# ML estimates for real and hypothetical materials

Task: estimate the ML-DFT-r2SCAN result for copper antimonide (CuSb) (space group Cmcm, orthorhombic).
Answer: absorption of a small sphere in water (700 to 1350 nm) 3.5 μm²/μm³

Q: What does ML-DFT-r2SCAN give for MnNi2Rh (space group P4/mmm)?
A: The absorption of a small sphere in water (700 to 1350 nm) is 4.6 μm²/μm³.